Machine-learning estimates for materials that may not exist (not first-principles results):

With ML-r2SCAN+rVV10 with HSE06 band edges, we obtain for 1L PdSe2 contacted by Pd(110) (remark: this method failed a lab check) an electron injection barrier of 1.1 eV.
With ML-r2SCAN+rVV10 with HSE06 band edges, we obtain for SrMg2Sb2(10-11) (P-3m1) with an YB4(001) (P4/mbm) overlayer, coincidence cell 4 (remark: this method failed a lab check) an electron injection barrier of 0.8 eV.